Machine-learning estimates, not calculations

crystal, method, remark, work of separation [J/m²]
CoPt(001) with an Ir2Si(001) overlayer, surrogate r²SCAN+rVV10, -, 4.24
Hf(10-10) with a FeNi(101) overlayer, surrogate r²SCAN+rVV10, -, 4.03
Fm-3m Pt(100) on I-42d AgGaSe2(101), surrogate r²SCAN+rVV10, this method failed a lab check: work of separation, 2.19
Au(111) on NbO(110) (niobium monoxide structure), surrogate r²SCAN+rVV10, "this method has passed no lab check, and failed one on pairs that react", 2.5
Zr5Te4(110) with a TiSi2(111) [Fddd] overlayer, surrogate r²SCAN+rVV10, -, 1.18
Sr3SiO(100) with a Rb2TeCl6(110) overlayer, surrogate r²SCAN+rVV10, -, 1.41
Cu2GeTe3(101) with a Ta2AlC(0001) overlayer, surrogate r²SCAN+rVV10, -, 3.06
PdSb2(100) with an In(110) overlayer, surrogate r²SCAN+rVV10, -, 1.17
Pnma Nb2C(100) on P-421m BaS3(101), surrogate r²SCAN+rVV10, this method failed a lab check: work of separation, 3.19
AgGaTe2(110) with a Pt(111) overlayer, surrogate r²SCAN+rVV10, this method failed a lab check: work of separation, 2
TaNi2(112) with a Nb4N5(100) overlayer, surrogate r²SCAN+rVV10, -, 3.55
LuVO4(100) with a CaAgAs(10-10) overlayer, surrogate r²SCAN+rVV10, -, 0.85